gallium-arsenic-antimony glass (12 at.% Ga, 80 at.% As and 8 at.% Sb) / ML-r2SCAN+D3 (remark: a learned potential made the glass) / formation energy per atom: -0.12 eV/atom
Be(0001) on Ta2C(01−11) (anti-CdI2 structure) / ML-r2SCAN+rVV10 (remark: this method failed a lab check) / interfacial work of separation: 3.43 J/m^2
rhombohedral SeO3 (selenium trioxide) in R-3c / ML-G0W0 with spin-orbit coupling / predicted energy gap: 2.30 eV
monoclinic Cd5Al4Se11 in C2 / ML-r2SCAN+rVV10 / predicted energy gap: 1.99 eV
hexagonal Nb2GaC(0001) with an α2-Ti3Al(0001) overlayer, fit 2 / ML-r2SCAN+rVV10 (remark: this method failed a lab check) / interfacial work of separation: 4.86 J/m^2
CaZrO3/NaSbO3 on LaScO3(001) / an ML model of a dielectric-dependent hybrid with spin–orbit coupling (remark: this method failed a lab check) / hole barrier from CaZrO3 into NaSbO3: 0.04 eV
GaAs0.4375Sb0.5625/In0.8125Ga0.1875As interface, pseudomorphic on InP(001) / ML-HSE06 with spin–orbit coupling (remark: this method failed a lab check) / electron barrier from GaAs0.4375Sb0.5625 into In0.8125Ga0.1875As: -0.63 eV
Al32.1Nb5.7O62.3 glass / ML-r2SCAN with HSE06's shift (remark: a learned potential made the glass; this method failed a lab check) / predicted Tauc gap: 4.46 eV
VRh3 on H-terminated diamond(110) / ML-r2SCAN with HSE06 band edges (remark: this method failed a lab check) / Ec − EF at the interface: 4.76 eV
RbCSeO3F3 bilayer / ML-r2SCAN+rVV10 (remark: this method failed a lab check) / work of adhesion: 0.165 J/m^2
Al3Sb in Cmcm, neutral Sb vacancy, Sb-rich / ML-DFT (r2SCAN) / energy of formation: 1.52 eV
tetragonal LiGeBO4 in I-4, substitutional nitrogen on the oxygen site (N_O) / ML-hybrid DFT (HSE06) (remark: further charges may be stable) / (0/-1) level relative to the valence band maximum: 3.48 eV